A fitted model's guesses for possibly hypothetical materials:

[ML-r2SCAN with HSE06 band edges] barium dititanate (BaTi2O5) (space group Pnma), Mg atom occupying a Ti lattice site (remark: further charges may be stable): charge-state transition level (0/−) referenced to the VBM = 1.38 eV
[ML-r2SCAN meta-GGA] Ca8Te8SeS7O52 (space group P-1): predicted Eg = 3.70 eV
[ML-r2SCAN meta-GGA] Sr3Zr2Nb2O12 (space group R-3m): formation enthalpy = -3.36 eV/atom
[ML-r2SCAN with HSE06 band edges] Ca2HfSnSi2O10 (space group P-1), Sb on Sn's site (remark: further charges may be stable): charge-state transition level (+/0) referenced to the VBM = 4.42 eV
[ML-HSE06 with spin–orbit coupling] InxGa1−xP (x = 0.6875)/In0.0625Al0.9375As0.5P0.5 heterojunction, (001) orientation, at the in-plane lattice constant of In0.125Ga0.875As (remark: this method failed a lab check): barrier height for holes going from In0.6875Ga0.3125P to In0.0625Al0.9375As0.5P0.5 = 0.19 eV
[ML-HSE06 hybrid DFT] BaPbO3 (space group Pnma), (114) surface, from the bulk band edges: ionization energy = 6.74 eV
[ML-r2SCAN meta-GGA] Zr3Nb2In3 (space group P63/mcm): ωp = 2.21 eV
[ML-HSE06 with spin–orbit coupling] ZnxCd1−xSe (x = 0.25)/InxAl1−xAs (x = 0.4375) heterojunction, (001) orientation, at the in-plane lattice constant of InAs (remark: this method failed a lab check): barrier height for holes going from Zn0.25Cd0.75Se to In0.4375Al0.5625As = -0.64 eV
[ML-r2SCAN meta-GGA] SrCaNd2Rh4 (space group P3m1) (remark: 4f levels left out): predicted Eg = 0.00 eV
[ML-r2SCAN with HSE06 band edges] CuZn2AlO4 (space group I-42m), Ni atom occupying a Zn lattice site, under the most favorable growth conditions for the defect (remark: further charges may be stable): formation energy with the Fermi level at midgap = 0.37 eV
[ML-r2SCAN with HSE06's shift] 36.4La2O3·28.9Al2O3·18.2TiO2·16.5HfO2 glass (remark: a learned potential made the glass; this method failed a lab check): predicted Tauc-plot optical bandgap = 4.80 eV
[ML-HSE06 hybrid DFT] Si21As7Te31Se41 glass (remark: a learned potential made the glass): predicted bandgap energy with band tails omitted = 2.04 eV